ML estimates for possibly hypothetical materials (not simulated directly).

## (112̄0)-oriented Rb₂K₃AuP₂ surface (P6₃/mmc)
ML-r2SCAN meta-GGA results
surface energy per unit area: 0.28 J/m²

## Re(0001)/monolayer ZrS₂ contact
ML-r²SCAN+rVV10 with HSE06 band edges results
remark: this method failed a lab check
barrier height ΦBn: 0.44 eV

## Ge₄₆Se₃₁S₂₃ glass
ML-r²SCAN+rVV10 results
remark: a learned potential made the glass
Young's modulus of elasticity: 28.5 GPa

## amorphous SiO₂/HfO₂ interface modified by an oxide layer of 50 at.% Lu and 50 at.% Yb on a cation basis
ML-r2SCAN meta-GGA results
remark: a learned potential made the glass; this method failed a lab check; the HfO2 is largely crystalline
shift in threshold voltage: -0.262 V